Estimates, from a fitted model

# ML-estimated melting point [K]; ML-estimated Young's modulus [GPa]; ML-estimated room-temperature thermal conductivity [W/m·K]; ML-estimated heat of formation [eV/atom]; ML-estimated average atomic volume [Å³ per atom]
RbCd3I6Cl, 670 18 0.320 -0.96 37.9
ErAl3F12, 1226 130 4.87 -4.02 12.84
Rb3SmCl6, 1065 20 0.82 -2.41 35.6
CdCu, 1021 76 167 -0.04 15.72
CeSc, 1141 46 10.6 -0.09 29.2
KPb3, 699 26 20.0 -0.22 32.4
Hf2Co, 1540 100 9.0 -0.35 18.01
europium digermanide, 1318 71 8.1 -0.62 23.3
Li2LaI5, 807 25 0.53 -1.57 34.2
BaCa3Y6Ta2O18, 2469 190 1.87 -3.63 13.70
LiGa0.34In0.66Te2, 939 31 2.37 -0.70 30.9
RbH4GeN3, 743 57 2.34 -0.32 11.44
AlCo2S2, 1361 130 4.09 -0.69 14.46
SbHS3, 561 24 1.56 -0.19 21.4
Al6TeO12, 1953 340 9.9 -2.99 9.31
Mn2I, 1194 43 2.29 -0.30 22.7
Cr0.94Ti0.06, 1900 280 29.8 0.06 12.21
AgSmS2, 1502 68 0.94 -1.53 22.3
NaPPdSe4, 792 24 1.44 -0.51 25.8
MnGa2, 1073 150 11.8 -0.19 15.93
YbNi4Pt, 1808 190 30.6 -0.38 14.00
LaV2, 1309 46 7.0 0.10 20.5
GaBa [P63/mmc], 1006 37 3.80 -0.44 33.1
AgBr2IK2, 736 21 0.412 -1.42 33.9
RbGeSN, 1026 48 2.54 -0.69 22.1
SrPb2, 1059 41 12.7 -0.47 33.1
ErSc, 1650 74 12.0 -0.11 27.6
MoSe3 [P21/c], 1031 47 4.30 -0.47 22.6
AuIn2Se3Cl, 927 31 0.65 -0.60 27.0
tetragonal YbC [#123], 1894 110 12.4 -0.39 15.96
AlAuI6, 512 14 0.58 -0.43 40.2
La2SCl4, 1231 54 1.17 -2.72 26.0